Within ML-r2SCAN meta-GGA, Fr2Mg2Zn15 [R-3m] (remark: probably metallic, and in good metals electrons carry most of the heat) is found to have an amorphous limit of the lattice thermal conductivity of 0.591 W/(m K).
Within ML-r2SCAN meta-GGA, ZrIr4Au intermetallic [F-43m] (remark: probably metallic, and in good metals electrons carry most of the heat) is found to have an amorphous limit of the lattice thermal conductivity of 0.86 W/(m K).
Mo3AlNi4 intermetallic [Pmmm] was studied in ML-r2SCAN meta-GGA (remark: probably metallic, and in good metals electrons carry most of the heat), where its amorphous limit of the lattice thermal conductivity equals 1.32 W/(m K).
the iron gallium oxide FeGa2O4 [Cmcm] was studied in ML-r2SCAN+U, where its amorphous limit of the lattice thermal conductivity equals 1.78 W/(m K).
Within ML-r2SCAN meta-GGA, the silver osmium silicide AgOsSi [I4cm] (remark: probably metallic, and in good metals electrons carry most of the heat) is found to have an amorphous limit of the lattice thermal conductivity of 0.87 W/(m K).
Within ML-r2SCAN meta-GGA, Sm7ZrAl2Ga14Ni8 [P-3m1] (remark: probably metallic, and in good metals electrons carry most of the heat) is found to have an amorphous limit of the lattice thermal conductivity of 0.818 W/(m K).
Within ML-r2SCAN+rVV10, H8MnN2O4Si12 [C2/c] is found to have an amorphous limit of the lattice thermal conductivity of 1.15 W/(m K).
BBaMnO5Y [P2_1] was studied in ML-r2SCAN+U, where its amorphous limit of the lattice thermal conductivity equals 1.22 W/(m K).
Within ML-r2SCAN+rVV10, the strontium calcium tin antimonide Sr2CaSn2Sb4 [C2/m] (remark: probably metallic, and in good metals electrons carry most of the heat) is found to have an amorphous limit of the lattice thermal conductivity of 0.341 W/(m K).
the neodymium platinum gold carbide Nd2Pt3Au9C7 [P6_3] was studied in ML-r2SCAN meta-GGA (remark: probably metallic, and in good metals electrons carry most of the heat), where its amorphous limit of the lattice thermal conductivity equals 0.597 W/(m K).
Within ML-r2SCAN meta-GGA, the titanium nickel arsenide Ti6NiAs2 [P-62m] (remark: probably metallic, and in good metals electrons carry most of the heat) is found to have an amorphous limit of the lattice thermal conductivity of 1.29 W/(m K).
Ca4NF5 [P1] was studied in ML-r2SCAN meta-GGA, where its amorphous limit of the lattice thermal conductivity equals 1.22 W/(m K).
LaV8 intermetallic [Cm] was studied in ML-r2SCAN meta-GGA (remark: probably metallic, and in good metals electrons carry most of the heat), where its amorphous limit of the lattice thermal conductivity equals 0.830 W/(m K).
ScNi3 intermetallic [P6_3/mmc] was studied in ML-r2SCAN meta-GGA (remark: probably metallic, and in good metals electrons carry most of the heat), where its amorphous limit of the lattice thermal conductivity equals 1.23 W/(m K).
Within ML-r2SCAN meta-GGA, Ca3Zr3Np2Pd24 [P4/mmm] (remark: probably metallic, and in good metals electrons carry most of the heat) is found to have an amorphous limit of the lattice thermal conductivity of 0.787 W/(m K).
Within ML-r2SCAN meta-GGA, the vanadium zirconium boride V2Zr3B6 [Cmmm] (remark: probably metallic, and in good metals electrons carry most of the heat) is found to have an amorphous limit of the lattice thermal conductivity of 2.26 W/(m K).
Y2Zn6Au intermetallic [P-3m1] was studied in ML-r2SCAN meta-GGA (remark: probably metallic, and in good metals electrons carry most of the heat), where its amorphous limit of the lattice thermal conductivity equals 0.541 W/(m K).
F7KPZr [Pnna] was studied in ML-r2SCAN+U, where its amorphous limit of the lattice thermal conductivity equals 0.688 W/(m K).
HfV6Al6 intermetallic [P6/mmm] was studied in ML-r2SCAN meta-GGA (remark: probably metallic, and in good metals electrons carry most of the heat), where its amorphous limit of the lattice thermal conductivity equals 1.41 W/(m K).
Within ML-r2SCAN meta-GGA, Ge3Si2Sr3 [P-62m] (remark: probably metallic, and in good metals electrons carry most of the heat) is found to have an amorphous limit of the lattice thermal conductivity of 0.638 W/(m K).
Within ML-r2SCAN meta-GGA, B20 chromium monosilicide (remark: probably metallic, and in good metals electrons carry most of the heat) is found to have an amorphous limit of the lattice thermal conductivity of 1.75 W/(m K).
Within ML-r2SCAN meta-GGA, Ti4Nb3Rh intermetallic [Pmmm] (remark: probably metallic, and in good metals electrons carry most of the heat) is found to have an amorphous limit of the lattice thermal conductivity of 0.802 W/(m K).
As2Ba3O13P2 [C2] was studied in ML-r2SCAN meta-GGA, where its amorphous limit of the lattice thermal conductivity equals 0.83 W/(m K).
Within ML-r2SCAN meta-GGA, Sc2Pt9Bi intermetallic [P4/mmm] (remark: probably metallic, and in good metals electrons carry most of the heat) is found to have an amorphous limit of the lattice thermal conductivity of 0.709 W/(m K).